These calculated values have been blurred a little, so none is exact.

What does approximate r2SCAN+rVV10 with HSE06 band edges give for the Ec(LaOBr) - Ec(In2Se3-tet) of the 2D heterostructure LaOBr/In2Se3-tet? about 1.93 eV.
The approximate r2SCAN+rVV10 with HSE06 band edges result for the Ec(Mo0.75W0.25S2) - Ec(PtSeTe) of the 2D heterostructure Mo0.75W0.25S2/PtSeTe is 0.08 eV.
According to approximate r2SCAN+rVV10 with HSE06 band edges, the Ec(SnS) - Ec(MoTe2) for the 2D heterostructure SnS/MoTe2 equals about 0.62 eV.
The table lists the approximate r2SCAN+rVV10 with HSE06 band edges Ec(Mo0.75W0.25Te2) - Ec(MoTeSe) for the 2D heterostructure Mo0.75W0.25Te2/MoTeSe as about 0.74 eV.
Within the approximate r2SCAN+rVV10 with HSE06 band edges approximation, the Ec(WTe2) - Ec(PbI2) for the 2D heterostructure WTe2/PbI2 takes the value about 0.8 eV.
